Estimates, from a fitted model

Columns: ML-estimated bulk modulus [GPa]; ML-estimated thermal conductivity [W/mK]; ML-estimated shear modulus G [GPa]; ML-estimated Young modulus [GPa]
BaH2SeO5, 40.6, 1.4, 19, 48.8
Tb0.02Eu0.98MnO3, 173, 2.6, 72, 180
RhSBr, 31.6, 8, 21, 53
TaPd2Te2, 59, 5.1, 23, 64
LiBi4InO8, 63, 1.1, 31, 78
MgFe2, 101, 21, 51, 131
Ni4Ir, 221, 50, 90, 252
GaGeTe3, 35.1, 1.0, 16, 41.0
NaZnO2, 74, 5.0, 33, 86
NdPd4P2, 143, 9, 46, 127
YC0.6O5.4 (Pm-3m), 58, 3.0, 21, 57
NdMo6S8, 98, 2.0, 48, 118
Zn0.6Sn0.4S2, 46.1, 1.8, 23, 60
Ga7H5, 36.5, 13, 24, 60
Ni0.7Nb0.3B, 259, 25, 140, 369
W0.99Mn0.01, 314, 120, 160, 395
NdP2Ru2, 110, 13, 80, 204
Na4MgCuC2S8, 31.3, 1.1, 13, 32.5
Sm2Ge2O7 (#227), 221, 3.7, 110, 280
In0.9Ga0.1As, 60, 9, 30, 73
K(FeP3)4, 135, 10, 110, 245
Hf0.5V0.5N0.93, 255, 12, 140, 338
Mg0.48Fe1.52SiO4, 140, 2.8, 59, 152
GaAl2O3 (#9), 109, 7.3, 53, 138